Surrogate-model predictions

surrogate r2SCAN+rVV10 predicts that a TaB(111)/SrGa4(103) junction has a W_sep of 2.61 J m-2.
surrogate r2SCAN+rVV10 predicts that P63/mmc Ru(10-10) on C2/c Nb2O5(100) (remark: this method failed a lab check: work of separation) has a W_sep of 1.69 J m-2.
surrogate r2SCAN+rVV10 predicts that a Ti5Si3(0001)/Ga(001) junction has a W_sep of 3.18 J m-2.
surrogate r2SCAN+rVV10 predicts that a MgCu2(100)/Pd3Sn(100) junction has a W_sep of 3.29 J m-2.
surrogate r2SCAN+rVV10 gives W(110) on AlN(11−20) (wurtzite structure) (remark: this method failed its lab check) a W_sep of 2.63 J m-2.
surrogate r2SCAN+rVV10 gives an As(0001)/MgGeN2(100) junction (remark: this method failed a lab check: work of separation) a W_sep of 0.91 J m-2.
surrogate r2SCAN+rVV10 gives a SrNbO3(010)/CoAsS(100) junction (remark: this method failed a lab check: work of separation) a W_sep of 2.05 J m-2.
surrogate r2SCAN+rVV10 gives a Hf2S(10-10)/W2C(101) junction a W_sep of 3.85 J m-2.
surrogate r2SCAN+rVV10 predicts that a β-Co(110)/Li2CN2(101) junction (remark: this method failed a lab check: work of separation) has a W_sep of 0.84 J m-2.
surrogate r2SCAN+rVV10 gives Fm-3m Co2MnSn(111) on P42/mnm CrO2(100) a W_sep of 2.8 J m-2.
surrogate r2SCAN+rVV10 predicts that P4/mmm MnPt(110) on Fddd BaAu2P4(001) (remark: this method failed a lab check: work of separation) has a W_sep of 2.24 J m-2.
surrogate r2SCAN+rVV10 predicts that a TiO(001)/Al(100) junction has a W_sep of 1.81 J m-2.
surrogate r2SCAN+rVV10 predicts that an orthorhombic SrZrO3(010)/NaInSe2(10-14) junction has a W_sep of 1.05 J m-2.
surrogate r2SCAN+rVV10 predicts that a SmRh(110)/BAs(110) junction (remark: this method failed a lab check: work of separation) has a W_sep of 2.54 J m-2.
surrogate r2SCAN+rVV10 predicts that an orthorhombic CaSnO3(010)/SrHfO3(101) junction has a W_sep of 3.17 J m-2.
surrogate r2SCAN+rVV10 gives a NbRu(110)/Ni5Ge3(100) junction a W_sep of 4.25 J m-2.
surrogate r2SCAN+rVV10 predicts that a Cu3Ge(001)/NdPO4(010) junction (remark: this method failed a lab check: work of separation) has a W_sep of 0.56 J m-2.
surrogate r2SCAN+rVV10 gives a Ni2Si(100)/WSi2(001) junction a W_sep of 4.43 J m-2.
surrogate r2SCAN+rVV10 gives an Au(100)/hexagonal CdS(0001)B junction (remark: this method failed a lab check: work of separation) a W_sep of 1.01 J m-2.
surrogate r2SCAN+rVV10 gives a Be(0001)/LaMg(111) junction a W_sep of 2.38 J m-2.
surrogate r2SCAN+rVV10 gives Im-3m Cs(100) on Pnma YF3(010) (remark: this method failed a lab check: work of separation) a W_sep of 0.34 J m-2.
surrogate r2SCAN+rVV10 predicts that a hexagonal Co(0001)/BP(111)B junction (remark: this method failed a lab check: work of separation) has a W_sep of 2.77 J m-2.
surrogate r2SCAN+rVV10 gives P-3m1 Ta2C(10-10) on Fm-3m Pb(100) a W_sep of 2.51 J m-2.
surrogate r2SCAN+rVV10 gives a Ru(0001)/Pb2O3(10-2) junction (remark: this method failed a lab check: work of separation) a W_sep of 2.24 J m-2.
surrogate r2SCAN+rVV10 gives Fm-3m Pt(111) on Fm-3m PbSe(111) (remark: this method failed a lab check: work of separation) a W_sep of 1.09 J m-2.
surrogate r2SCAN+rVV10 predicts that a CaZrO3(010)/Sr3Ti2O7(001) junction has a W_sep of 2.53 J m-2.
surrogate r2SCAN+rVV10 gives a Ti5Si3(10-10)/Ta6S(10-1) junction a W_sep of 4.27 J m-2.
surrogate r2SCAN+rVV10 gives a Co2AlSi2(01-11)/SrTl(111) junction a W_sep of 1.7 J m-2.
surrogate r2SCAN+rVV10 gives a Pb2ZrTiO6(100) [perovskite (110)]/CaZrO3(001) junction a W_sep of 2.36 J m-2.
surrogate r2SCAN+rVV10 predicts that a Na(100)/ThRh3(110) junction has a W_sep of 1.64 J m-2.
surrogate r2SCAN+rVV10 gives W(110) on a rutile-type GeO2(100) substrate (remark: this method failed a lab check: a work of adhesion's change between two substrates) a W_sep of 2.82 J m-2.
surrogate r2SCAN+rVV10 gives P6/mmm TaB2(10-12) on P63/mmc NiSb(0001) a W_sep of 3.76 J m-2.